{"compound": "dibarium titanate", "space_group": "I4/mmm", "method": "ML-DFT (r2SCAN)", "bulk modulus [GPa]": 115}
{"compound": "F3 K1 Mo1 O1", "space_group": "P4₁2₁2", "method": "ML-DFT (r2SCAN)", "bulk modulus [GPa]": 63}
{"compound": "Cu3 S6 Sc2 Th1", "space_group": "Pnma", "method": "ML-DFT (r2SCAN)", "bulk modulus [GPa]": 87}
{"compound": "NbPa3Sb2As2", "space_group": "P3m1", "method": "ML-DFT (r2SCAN)", "bulk modulus [GPa]": 110}
{"compound": "Ge1 Hg1 Na2 S4", "space_group": "I-4", "method": "ML-r2SCAN+rVV10", "bulk modulus [GPa]": 35}
{"compound": "Hf1 O12 V4", "space_group": "Pbcn", "method": "ML-DFT (r2SCAN)", "bulk modulus [GPa]": 30}
{"compound": "Ta4Co2OGe", "space_group": "P4/mmm", "method": "ML-DFT (r2SCAN)", "bulk modulus [GPa]": 224}
{"compound": "Ag3SbTe4", "space_group": "I-42m", "method": "ML-DFT (r2SCAN)", "bulk modulus [GPa]": 41}
{"compound": "Cr3Ni3Pd", "space_group": "Fd-3m", "method": "ML-DFT (r2SCAN)", "bulk modulus [GPa]": 158}
{"compound": "As1 Se2 Y3", "space_group": "Immm", "method": "ML-DFT (r2SCAN)", "bulk modulus [GPa]": 82}
{"compound": "BaFeF3", "space_group": "P63/mmc", "method": "ML-DFT (r2SCAN)", "bulk modulus [GPa]": 76}
{"compound": "Ag1 Pt4 Tb2", "space_group": "Fd-3m", "method": "ML-r2SCAN+rVV10", "bulk modulus [GPa]": 154}